Estimated by a model fitted to DFT

alpha-quartz SiO2 (space group P3221), 1NN complex of Ba occupying one Si site with Ga substituting for Si | surrogate HSE06 | binding energy of the +2 complex 1.48 eV